Machine-learning estimates, not calculations

formula, symmetry, case, functional, remark, result
rutile GeO2, "P42/mnm, no. 136", vacancy-selenium pair (VGe–SeO), ML-DFT-HSE06, shallow levels aren't counted, (3-/4-) defect level below the bottom of the conduction band 0.75 eV
Si, Fd-3m, "Ru migration by the vacancy mechanism, diamond-cubic, on Si's site, paired with a vacancy of Si, charge -2", surrogate DFT-r2SCAN, -, migration barrier 1.72 eV